Estimated by a model fitted to DFT

{"formula": "In(101) [I4/mmm]/YSi(010) [Cmcm]", "xc": "surrogate r²SCAN+rVV10", "interfacial work of separation [J/m²]": 1.6}
{"formula": "LaTaO₄(001) [P2₁/c]/Cu₂SnS₃(010) [Cc]", "xc": "surrogate r²SCAN+rVV10", "interfacial work of separation [J/m²]": 0.91}
{"formula": "Pnma TlAgTe(001) on P41212 TeO2(101)", "xc": "surrogate r²SCAN+rVV10", "interfacial work of separation [J/m²]": 0.61}
{"formula": "K₂PtS₂(011) [Immm]/SrF₂(111) [Fm-3m]", "xc": "surrogate r²SCAN+rVV10", "interfacial work of separation [J/m²]": 0.37}
{"formula": "TaP(001) [I4₁md]/GaN(110) [F-43m]", "xc": "surrogate r²SCAN+rVV10", "remark": "this method failed a lab check: work of separation", "interfacial work of separation [J/m²]": 3.68}
{"formula": "Fm-3m Pd(100) on R-3m SrCN2(01-12)", "xc": "surrogate r²SCAN+rVV10", "remark": "this method failed a lab check: work of separation", "interfacial work of separation [J/m²]": 1.2}
{"formula": "InBi(001) [P4/nmm]/NiMnSb(111) [F-43m]", "xc": "surrogate r²SCAN+rVV10", "interfacial work of separation [J/m²]": 1.58}
{"formula": "Fm-3m PtIn2(110) on I-43m Pd16S7(110)", "xc": "surrogate r²SCAN+rVV10", "interfacial work of separation [J/m²]": 2.53}
{"formula": "Sr(10-10) [P6₃/mmc]/RuGa₂(001) [Fddd]", "xc": "surrogate r²SCAN+rVV10", "remark": "this method failed a lab check: work of separation", "interfacial work of separation [J/m²]": 2.01}
{"formula": "AcH₂(111) [Fm-3m]/TaAs(001) [I4₁md]", "xc": "surrogate r²SCAN+rVV10", "interfacial work of separation [J/m²]": 2.72}
{"formula": "Fe₃Al₂Si₄(010) [Cmcm]/BeTe(110) [F-43m]", "xc": "surrogate r²SCAN+rVV10", "remark": "this method failed a lab check: work of separation", "interfacial work of separation [J/m²]": 1.17}
{"formula": "Nb(111) [Im-3m]/V₃S(101) [I-42m]", "xc": "surrogate r²SCAN+rVV10", "interfacial work of separation [J/m²]": 4.07}
{"formula": "Bi₂TeO₆(010) [Cmce]/Sr₄As₂O(001) [I4/mmm]", "xc": "surrogate r²SCAN+rVV10", "interfacial work of separation [J/m²]": 1.44}
{"formula": "Zr₃Te(110) [I-4]/NbIr₃(110) [Pm-3m]", "xc": "surrogate r²SCAN+rVV10", "interfacial work of separation [J/m²]": 6.18}
{"formula": "Pnma Sr3GeO(010) on I4/mmm Ba2HfS4(001)", "xc": "surrogate r²SCAN+rVV10", "interfacial work of separation [J/m²]": 0.98}
{"formula": "Ta₃Al₂C(110) [P4₁32]/Ac(111) [Fm-3m]", "xc": "surrogate r²SCAN+rVV10", "interfacial work of separation [J/m²]": 2.48}
{"formula": "LuS(100) [Fm-3m]/PrHg(110) [Pm-3m]", "xc": "surrogate r²SCAN+rVV10", "interfacial work of separation [J/m²]": 1.35}
{"formula": "P63/mmc PtSn(10-11) on P4/mmm NbRu(111)", "xc": "surrogate r²SCAN+rVV10", "interfacial work of separation [J/m²]": 3.76}
{"formula": "NbGe₂(10-10) [P6₂22]/Cr₃C(001) [Pnma]", "xc": "surrogate r²SCAN+rVV10", "interfacial work of separation [J/m²]": 4.76}
{"formula": "Zr₃Al₃C₅(0001) [P6₃/mmc]/RbLuO₂(10-14) [R-3m]", "xc": "surrogate r²SCAN+rVV10", "remark": "this method failed a lab check: work of separation", "interfacial work of separation [J/m²]": 0.87}
{"formula": "MgB₂(0001) [P6/mmm]/PrAlO₃(0001) [R-3c]", "xc": "surrogate r²SCAN+rVV10", "remark": "this method failed a lab check: work of separation", "interfacial work of separation [J/m²]": 1.38}
{"formula": "P63/mmc MoSe2(0001) on Fm-3m Li2O(111)", "xc": "surrogate r²SCAN+rVV10", "interfacial work of separation [J/m²]": 0.38}
{"formula": "Fm-3m GeTe(111) on R-3m Bi2Te2Se(0001)", "xc": "surrogate r²SCAN+rVV10", "interfacial work of separation [J/m²]": 0.44}
{"formula": "Pm-3m YB6(110) on R-3 MnTiO3(01-12)", "xc": "surrogate r²SCAN+rVV10", "remark": "this method failed a lab check: work of separation", "interfacial work of separation [J/m²]": 2.08}
{"formula": "Sr₂Nb₅O₉(001) [P4/mmm]/Cu₂S(101) [P4₃2₁2]", "xc": "surrogate r²SCAN+rVV10", "remark": "this method failed a lab check: work of separation", "interfacial work of separation [J/m²]": 1.37}
{"formula": "MoO₂(010) [P2₁/c]/Al(110) [Fm-3m]", "xc": "surrogate r²SCAN+rVV10", "interfacial work of separation [J/m²]": 2.01}
{"formula": "Ru₇B₃(10-10) [P6₃mc]/NaScO₂(10-14) [R-3m]", "xc": "surrogate r²SCAN+rVV10", "remark": "this method failed a lab check: work of separation", "interfacial work of separation [J/m²]": 1.15}
{"formula": "RuAl(110) [Pm-3m]/Ni₃Ge(100) [Pm-3m]", "xc": "surrogate r²SCAN+rVV10", "interfacial work of separation [J/m²]": 4.85}
{"formula": "PtSn(10-10) [P6₃/mmc]/W₂B(211) [I4/mcm]", "xc": "surrogate r²SCAN+rVV10", "interfacial work of separation [J/m²]": 2.66}
{"formula": "Sn(110) [I4₁/amd]/PtGe₂(010) [Pnnm]", "xc": "surrogate r²SCAN+rVV10", "interfacial work of separation [J/m²]": 1.61}
{"formula": "P-31m Ta2N(11-2-1) on F-43m TiPtGe(110)", "xc": "surrogate r²SCAN+rVV10", "remark": "this method failed a lab check: work of separation", "interfacial work of separation [J/m²]": 3.5}
{"formula": "F-43m YNiBi(110) on Fm-3m KH(110)", "xc": "surrogate r²SCAN+rVV10", "interfacial work of separation [J/m²]": 0.76}